Estimates, from a fitted model

The room-temperature ML-estimated melting point for NiO3Si is approximately 1700 kelvins. The room-temperature ML-estimated energy gap for AgCu2S4Sb is approximately 1.2 eV. The room-temperature ML-estimated enthalpy of formation for BGaS3 is approximately -0.75 eV/atom. The room-temperature ML-estimated bulk modulus for BaCs2O2 is approximately 45.7 GPa. The room-temperature ML-estimated enthalpy of formation for Gd3IO4 is approximately -3.53 eV/atom. The room-temperature ML-estimated thermal expansion coefficient for Ge3Sc5 is approximately 12.3 10⁻⁶/K. The room-temperature ML-estimated thermal expansion coefficient for Sn0.15Si2.85N4 is approximately 4.9 10⁻⁶/K. The room-temperature ML-estimated volume per atom for Li2Re3Se6 is approximately 19.74 Å³/atom.